Surrogate-model predictions

Task: estimate the ML-DFT-HSE06 result for the barium-hydrogen pair (Ba(Be)–H(i)) in wurtzite beryllium oxide.
Answer: binding energy of the complex for (Ba(Be)–H(i))[+2] formed from Ba(Be)[+1] + H(i)[+1] (positive = bound) 0.09 eV

Task: estimate the ML-DFT-HSE06 result for the nitrogen-titanium pair (NO–TiSi) in sinoite (disilicon dinitride oxide).
Answer: binding energy of the complex for (N(O)–Ti(Si))[−1] formed from N(O)[−1] + Ti(Si)[0] (positive = bound) 0.08 eV